Estimates, from a fitted model

Each compound, then its ML-estimated characteristic Debye temperature [K]
IrCr2LiO6: 470
PdAg5: 247
La2Ir2O7: 391
NdTaTe2: 199
CaLi2P2: 481
Ni2W3O: 371
PtP: 266
TiSn1.82Ga1.18: 306